Surrogate-model predictions

* hafnon (HfSiO4), Sc_Hf-Co_i pair: surrogate HSE06 binding energy evaluated at mid-gap 0.62 eV
* BN [F-43m], complex of substitutional tantalum on the boron sublattice and titanium in place of one boron atom: surrogate HSE06 energy gain upon Ta_B(+2) + Ti_B(+1) → Ta_B–Ti_B(+3) -1.07 eV